Properties predicted by machine learning for materials that may not exist (not calculations)

triclinic CsRbBiPPb [#2] by ML-r2SCAN+rVV10 => hole mass 0.98 m_e
monoclinic VMnLa2O6 [#9] by ML-r2SCAN+U => shear modulus 62 GPa
trigonal Zr7Lu2N10 [#156] by ML-r²SCAN => resistivity at 300 K 69 μΩ cm
Ba0.5Ca0.5ZrO3/LaScO3 heterojunction on a (001) LaInO3 substrate by an ML model of a dielectric-dependent hybrid + SOC (remark: this method failed a lab check) => electron barrier from the first layer into the second 1.03 eV
Ba3SrTa2O9 [P63/mmc], Ba migration by the vacancy mechanism, charge: 2, path: the easiest by ML-HSE06 on a learned potential's paths => migration barrier 1.92 eV
triclinic C16H14ClSbO4 [#2] by ML-r2SCAN+rVV10 => hole mass 9.3 m_e
MoO3 (100) (molybdite type) with an Au (001) overlayer by ML-r2SCAN+rVV10 with HSE06 band edges => electron barrier 0.41 eV
hexagonal Zr5As3 [#193] by ML-r2SCAN+rVV10, quasi-harmonic to first order => mean linear thermal expansion at 300 K by r2SCAN 9.2 10⁻⁶/K
cubic Ir (100)/cubic BeTe (110) interface by ML-r2SCAN+rVV10 with HSE06 band edges (remark: this method failed a lab check) => electron barrier 1.38 eV
film of orthorhombic FeP2 (001) on tetragonal Bi2O2Se (103), lattice match 2 by ML-r2SCAN+rVV10 (remark: this method failed a lab check) => work of separation 1.62 J/m²
Zn0.75Mg0.25S0.4375Te0.5625/InGaAs (25% In) heterojunction on a (001) In0.125Al0.875Sb substrate by ML-HSE06 + SOC (remark: this method failed a lab check) => electron barrier from the first layer into the second -1.03 eV
trigonal ScLiS2 [#156] by ML-HSE => electronic permittivity 5.15
orthorhombic Sr2FeZnC4N8 [#50] by ML-r2SCANh (remark: without LO-TO splitting) => highest zone-center phonon frequency 2199 cm⁻¹
PdTa/a-ZrO2 gate stack by ML-r²SCAN (remark: a learned potential made the glass; this method failed a lab check) => effective work function 4.10 eV
hexagonal Mo3Mn9Mg4C9 [#194], (10-10) facet by an ML model of the study of adsorption in HSE06 (starting from r2SCAN's structures) => adsorption energy of OH by HSE06 -1.49 eV
orthorhombic Sn2AlAu2 [#36], point defect V_Sn^{0}, Sn-rich by ML-r²SCAN => formation energy 0.55 eV
orthorhombic Rb2La(HfO3)5·2H2O [#43], (331) facet by ML-r²SCAN => ionization potential 5.43 eV
tetragonal Bi3Ti10Hf3P4 [#123] by ML-r²SCAN => bulk modulus 117 GPa
Pm-3m YAg(111) on C2/m Al2O3(100) by ML-r2SCAN+rVV10 (remark: this method failed a lab check) => work of separation 0.89 J/m²
cubic Sc2N4Te [#227] by ML-r²SCAN => estimated band gap 0.20 eV
orthorhombic Al4BaTe7 [#31], point defect Te_Al, in the growth regime where the defect forms most readily by ML-r2SCAN with HSE06 band edges (remark: further charges may be stable) => formation energy with Fermi level in mid gap 1.28 eV
a-Se-S (14 at.% S, balance Se) by ML-r2SCAN+D3 (remark: a learned potential made the glass) => formation energy 0.08 eV/atom
Ge13H6SrO5 [P-1] by ML-HSE => estimated band gap 1.63 eV
monoclinic SrP3 [#12], point defect Co_P, in the growth regime where the defect forms most readily by ML-r2SCAN with HSE06 band edges (remark: further charges may be stable) => formation energy with Fermi level in mid gap 2.04 eV
tetragonal GaEr5S4 [#87], (110) facet by ML-r2SCAN+rVV10 => surface energy 1.22 J/m²
PbPtBr6 [C2/c], Bi on Pt's site by an ML model of the study of a defect (r2SCAN+rVV10, against HSE06's band edges) (remark: further charges may be stable) => defect's formation energy in mid-gap, under the growth that favours it 1.00 eV
tetragonal NbLiRbOF5 [#129] by ML-HSE => electronic permittivity 2.13
monoclinic CsU2P3O12 [#14] by ML-r2SCAN+U => hole mass 37 m_e
Cu4GeP10 [R3m] by ML-r²SCAN => shear modulus 55 GPa
amorphous zirconium silicon tantalum oxide (Zr0.67Si0.25Ta0.08O2.04) by ML-r2SCAN+rVV10 (remark: a learned potential made the glass) => density 4.92 g/cm³
Hf5Zr3SiGe3 [C2/m], Hf migration by the vacancy mechanism, path: the easiest by ML-r2SCAN on a learned potential's paths => migration barrier 1.80 eV
NdAgAs2 [P4/nmm] by ML-r²SCAN => shear modulus 43.4 GPa